Output of a DFT surrogate for real and hypothetical materials

When the (001) facet of monoclinic MnAsSe<sub>3</sub> (C2/m, monoclinic) is calculated with ML-r²SCAN+rVV10, the ionization energy is 5.65 eV.